Machine-learning estimates, not calculations

monoclinic HfO2 (P21/c), Ag_Hf-C_i associate by ML-estimated HSE06 (remark: shallow levels aren't counted) => transition level (-/+) above Ev 3.45 eV
ordered ferroelectric Hf0.5Zr0.5O2, migration of the Re interstitial, +1 charge state by ML-estimated r²SCAN => migration barrier 2.01 eV
wurtzite GaN, Nb_Ga-Cl_i associate by estimated HSE06 => pair binding energy for (Nb_Ga-Cl_i)^{-} from Nb_Ga^{0} + Cl_i^{-} (> 0 is attractive) 0.89 eV
Si-I, Ni in an interstitial position paired with vanadium in an interstitial position by ML-predicted HSE06 => pair binding energy for (Ni_i-vanadium_i)^{2+} from Ni_i^{0} + vanadium_i^{2+} (> 0 is attractive) 0.19 eV
m-ZrO2, Co_i-H_i associate by ML-predicted HSE06 => pair binding energy for Fermi level at the host's own trapped hole's level (> 0 is attractive) -0.31 eV
AlAs (F-43m), He migration by the interstitial mechanism, zinc-blende, charge 0 by ML-predicted r²SCAN => migration barrier 0.83 eV
θ-Al2O3, Y_Al-Al_i associate by ML-HSE06 => pair binding energy for (Y_Al-Al_i)^{3+} from Y_Al^{0} + Al_i^{3+} (> 0 is attractive) 0.46 eV
bixbyite In2O3, Cd–vacancy pair moving on the In sublattice, -4 charge state by ML-predicted HSE06 => migration barrier 2.02 eV
cubic Sc2O3 (Ia-3), Lu on Sc's site next to S on O's site by surrogate HSE06 (remark: shallow levels aren't counted) => transition level (2+/4+) below Ec 4.37 eV
zinc-blende GaSb (F-43m), Si_Ga-Li_i associate by ML-predicted HSE06 (remark: shallow levels aren't counted) => transition level (0/2+) below Ec 0.14 eV
zinc-blende ZnSe, Mo_Zn-V_Zn associate by estimated HSE06 (remark: shallow levels aren't counted) => double acceptor level (2-/-) above Ev 2.03 eV
alpha-quartz SiO2 (P3221), Na_Si-O_i associate by ML-predicted HSE06 (remark: shallow levels aren't counted) => transition level (4-/3-) below Ec 1.11 eV
3C-SiC (F-43m), Te_C-Co_i associate by ML-predicted HSE06 => pair binding energy for Fermi level at the valence band maximum (> 0 is attractive) -1.7 eV
β-Si3N4 (P63/m), Si on N's site next to Sn on Si's site by surrogate HSE06 => pair binding energy for (Si_N-Sn_Si)^{2+} from Si_N^{2+} + Sn_Si^{0} (> 0 is attractive) 2 eV
monoclinic ZnGaInO4 (P2/m), Be_In-Ge_In associate, alloy with ordered site occupancy by ML-HSE06 => pair binding energy for (Be_In-Ge_In)^{+} from Be_In^{0} + Ge_In^{+} (> 0 is attractive) 0.13 eV
wurtzite AlN, C_N-N_i associate by ML-predicted HSE06 (remark: shallow levels aren't counted) => double donor level (+/2+) above Ev 1.57 eV
ZnS (F-43m), Ti migration by the interstitial mechanism, zinc-blende, charge +3 by ML-predicted HSE06 => migration barrier 1.52 eV
cubic BAs, Cl_As-Ni_i associate by surrogate HSE06 (remark: shallow levels aren't counted) => double donor level (+/2+) above Ev 0.59 eV
cubic diamond (C), V_C-Cl_i associate by ML-estimated HSE06 => pair binding energy for (V_C-Cl_i)^{-} from V_C^{-} + Cl_i^{0} (> 0 is attractive) 7.7 eV
wurtzite BeO, Cl–vacancy pair moving on the O sublattice, +1 charge state by ML-predicted r²SCAN => migration barrier 5.08 eV
molybdenite (MoS2) (P63/mmc), Al_Mo-W_Mo associate by ML-HSE06 => pair binding energy for Fermi level at the valence band maximum (> 0 is attractive) -0.12 eV
rutile TiO2 (P42/mnm), F on O's site next to Si on Ti's site by surrogate HSE06 => pair binding energy for (F_O-Si_Ti)^{+} from F_O^{+} + Si_Ti^{0} (> 0 is attractive) 0.05 eV